Properties predicted by machine learning for real and hypothetical materials (not calculations)

| formula | symmetry | system | functional | remark | result |
|---|---|---|---|---|---|
| glassy Se63Zn27As10 | - | - | ML-r2SCAN+rVV10 | a learned potential made the glass | average coordination number Z 3.1 |
| PaO2(IO3) | Pna21 | - | ML-DFT-r2SCAN | - | E_coh 5.18 eV atom⁻¹ |
| Ga4IrRe2Ta3 | #65 | - | ML-DFT-r2SCAN | - | E_coh 6.15 eV atom⁻¹ |
| Mo4N9Sc3Zn | #122 | - | ML-DFT-r2SCAN | - | theoretical density 6.52 g/cm3 |
| Ag2Hf4Y3 | #115 | - | ML-DFT-r2SCAN | - | ρ × λ (best axis) 19.4 ×10⁻¹⁶ Ω m² |
| P2TaV | #164 | - | ML-DFT-r2SCAN | - | reflectivity for light of wavelength 550 nm 52.2 % |
| ScI3 | P312 | - | ML-r2SCAN+rVV10 shifted to the HSE06 gap | - | predicted absorption edge offset above E_g 0.190 eV |
| Ce2O21PbSb13 | #1 | - | ML-r2SCAN+U shifted to the HSE06 gap | - | predicted absorption edge offset above E_g 0.173 eV |
| LaO14P5 | #15 | interstitial oxygen, growth conditions most conducive to defect formation | ML-r2SCAN with HSE06 band edges | further charges may be stable | formation energy at the VBM for charge state +2 1.01 eV |
| Be2NiSe4Si | #159 | neutral beryllium vacancy, Be-rich growth conditions | ML-DFT-r2SCAN | - | Δμ_tot 0.03 Bohr magnetons |
| CrGeMg2Rh4 | #123 | - | ML-DFT-r2SCAN | probably metallic, and in good metals electrons carry most of the heat | minimal lattice thermal conductivity (k_min) 1.15 W/(m·K) |
| ordered Si0.25Sn0.5Ge0.25 | #216 | interstitial tin, growth conditions most conducive to defect formation | ML-r2SCAN with HSE06 band edges | further charges may be stable | formation energy at the VBM for charge state +2 2.67 eV |